# Neural-network predictions for possibly hypothetical materials (not calculations)

CuYRaSe3 (P2_1/m), lithium interstitial (Li_i) | an ML model of the study of a defect (r2SCAN, against HSE06's band edges) (remark: further charges may be stable) | defect formation energy E_f (EF at midgap, most favorable chemical potentials) 0.7 eV
ZrSrO3 (R-3c), substitutional niobium impurity at the zirconium site (Nb_Zr), in the growth that favours it most | ML-r2SCAN with HSE06 band edges (remark: further charges may be stable) | defect formation energy at mid-gap -0.7 eV
BeSiN2 (Pna2_1), sulfur interstitial (S_i) | an ML model of the study of a defect (r2SCAN, against HSE06's band edges) (remark: further charges may be stable) | defect formation energy E_f (EF at midgap, most favorable chemical potentials) 8.5 eV
MgCaBaTe3 (Pnma), substitutional chlorine impurity at the tellurium site (Cl_Te) | an ML model of the study of a defect (r2SCAN+rVV10, against HSE06's band edges) (remark: further charges may be stable) | defect formation energy E_f (EF at midgap, most favorable chemical potentials) 0.1 eV
ZnCu2GeTe3S (Cm), iridium interstitial (Ir_i) | an ML model of the study of a defect (r2SCAN+rVV10, against HSE06's band edges) (remark: further charges may be stable) | defect formation energy E_f (EF at midgap, most favorable chemical potentials) 3.0 eV
P4O10 (I-43m), substitutional chlorine impurity at the oxygen site (Cl_O), in the growth that favours it most | ML-r2SCAN with HSE06 band edges (remark: further charges may be stable) | defect formation energy at mid-gap 1.6 eV
Ta2Hf2Ba2RbCsO12 (Pmma), cesium vacancy defect (v_Cs), in the growth that favours it most | ML-r2SCAN with HSE06 band edges (remark: further charges may be stable) | defect formation energy at mid-gap 0.4 eV
Hg2MgS3 (Imm2), substitutional lithium impurity at the magnesium site (Li_Mg), in the growth that favours it most | ML-r2SCAN+rVV10 with HSE06 band edges (remark: further charges may be stable) | defect formation energy at mid-gap 0.3 eV
Ca2Si (Pnma), Pm on Ca's site, in the growth that favours it most | ML-r2SCAN with HSE06 band edges (remark: further charges may be stable) | defect formation energy at mid-gap 0.0 eV
Be2SiCN4 (Pc), interstitial F | an ML model of the study of a defect (r2SCAN, against HSE06's band edges) (remark: further charges may be stable) | defect formation energy E_f (EF at midgap, most favorable chemical potentials) 6.6 eV
SnCdCu2S4 (Pmn2_1), cadmium-on-copper antisite defect (Cd_Cu), in the growth that favours it most | ML-r2SCAN with HSE06 band edges (remark: further charges may be stable) | defect formation energy at mid-gap 0.3 eV
Ba2ZnB2O6 (C2/m), substitutional strontium impurity at the barium site (Sr_Ba) | an ML model of the study of a defect (r2SCAN, against HSE06's band edges) (remark: further charges may be stable) | defect formation energy E_f (EF at midgap, most favorable chemical potentials) 0.2 eV
Sc2GeO5 (C2/c), substitutional boron impurity at the oxygen site (B_O) | an ML model of the study of a defect (r2SCAN, against HSE06's band edges) (remark: further charges may be stable) | defect formation energy E_f (EF at midgap, most favorable chemical potentials) 4.6 eV
TaMg2N3 (Cmc2_1), substitutional aluminum impurity at the magnesium site (Al_Mg), in the growth that favours it most | ML-r2SCAN with HSE06 band edges (remark: further charges may be stable) | defect formation energy at mid-gap 0.0 eV
BeGeP2 (I-42d), substitutional silicon impurity at the germanium site (Si_Ge) | an ML model of the study of a defect (r2SCAN, against HSE06's band edges) (remark: further charges may be stable) | defect formation energy E_f (EF at midgap, most favorable chemical potentials) 0.1 eV
In7BiTe12 (C2/m), substitutional lead impurity at the bismuth site (Pb_Bi), in the growth that favours it most | ML-r2SCAN+rVV10 with HSE06 band edges (remark: further charges may be stable) | defect formation energy at mid-gap 0.2 eV
ordered Cd0.125Mg0.875Se (F-43m), selenium-on-magnesium antisite defect (Se_Mg), in the growth that favours it most | ML-r2SCAN with HSE06 band edges (remark: further charges may be stable) | defect formation energy at mid-gap 1.7 eV
BiSr2SbSe5 (Cmc2_1), substitutional lanthanum impurity at the strontium site (La_Sr), in the growth that favours it most | ML-r2SCAN+rVV10 with HSE06 band edges (remark: further charges may be stable) | defect formation energy at mid-gap 0.1 eV
MgHf2O5 (Cmcm), N on O's site, in the growth that favours it most | ML-r2SCAN with HSE06 band edges (remark: further charges may be stable) | defect formation energy at mid-gap 1.1 eV
MnRb2Te2 (Ibam), substitutional potassium impurity at the manganese site (K_Mn), in the growth that favours it most | ML-r2SCAN+rVV10 with HSE06 band edges (remark: further charges may be stable) | defect formation energy at mid-gap 0.7 eV
Zn2Si2As3P (C2), substitutional carbon impurity at the arsenic site (C_As), in the growth that favours it most | ML-r2SCAN with HSE06 band edges (remark: further charges may be stable) | defect formation energy at mid-gap 1.6 eV
GaP (F-43m), substitutional zinc impurity at the gallium site (Zn_Ga), in the growth that favours it most | ML-r2SCAN with HSE06 band edges (remark: further charges may be stable) | defect formation energy at mid-gap -0.2 eV
Tl2O3 (Ia-3), Pb on Tl's site | an ML model of the study of a defect (r2SCAN, against HSE06's band edges, with one trapped carrier's self-interaction removed) (remark: further charges may be stable) | defect formation energy E_f (EF at midgap, most favorable chemical potentials) -0.6 eV
ReBa2NaAs4 (P2_1/m), substitutional sulfur impurity at the arsenic site (S_As), in the growth that favours it most | ML-r2SCAN with HSE06 band edges (remark: further charges may be stable) | defect formation energy at mid-gap 1.0 eV